## Ga4GeO8 (space group #12), Rh_Ga defect
ML-DD-RSH-CAM results
remark: further charges may be stable
(0/-) acceptor level above the valence band: 5.2 eV

## In9Ti4LaBa18N12 (space group #139)
ML-DFT-r2SCAN results
ΔH_f: -1.0 eV/atom

## Ta2Hf3C5 (space group #166)
ML-DFT-r2SCAN results
ΔH_f: -1.0 eV/atom

## AlAgSbSe glass (atomic ratio Al:Ag:Sb:Se = 28:25:12:35)
ML-DFT-r2SCAN results
remark: a learned potential made the glass
DC dielectric constant: 17

## Ga3AlSb4 (space group P-43m), Ag on Ga's site, in the growth that favours it most
ML-r²SCAN+rVV10 with HSE06 band edges results
remark: further charges may be stable
formation energy with the Fermi level at midgap: 1.1 eV

## Cd2La3Ca4Si9 (space group #123)
ML-DFT-r2SCAN results
ΔH_f: -0.6 eV/atom

## Al2Fe8Ge (space group #12)
ML-DFT-r2SCAN results
ΔH_f: -0.1 eV/atom

## IrF3(01-12) (R-3c) with a BeS(111)B (F-43m) overlayer
ML-r²SCAN+rVV10 results
remark: this method failed a lab check
work of interfacial separation: 1.9 J/m²

## InGaAs (43.75% In)–InSb heterointerface on InP(001)
ML-HSE06 + spin-orbit coupling results
remark: this method failed a lab check
band offset CBM(second layer) − CBM(first layer): 0.4 eV

## Si covered by La0.5Ti0.5O1.27N0.32
ML-r²SCAN with hybrid band edges results
remark: a learned potential made the glass; this method failed a lab check
electron tunneling barrier: 0.9 eV

## AlSbTe glass (atomic ratio Al:Sb:Te = 15:62:23)
ML-r²SCAN with HSE06's shift results
remark: a learned potential made the glass; this method failed a lab check
predicted E_g (Tauc): 0.4 eV

## Ni5SiS2 (space group #139)
ML-DFT-r2SCAN results
shear modulus: 35 GPa

## BaSnNbN3 (space group P21/c), In on Sn's site
ML-DD-RSH-CAM results
remark: further charges may be stable
(0/-) acceptor level above the valence band: 1.1 eV

## Cu12CoSc16C3(10-17) (space group #166)
ML-RPBE results
energy of hydrogen adsorption with the revised Perdew–Burke–Ernzerhof (RPBE) functional: -0.9 eV

## Zn21.2Al20.8Y2.2O55.8 glass
ML-r²SCAN+rVV10 results
remark: a learned potential made the glass
Young's modulus: 112 GPa

## RuFeO4 (space group #30)
ML-DFT-r2SCAN results
remark: without LO-TO splitting
highest-frequency Γ mode without LO–TO splitting: 728 cm^-1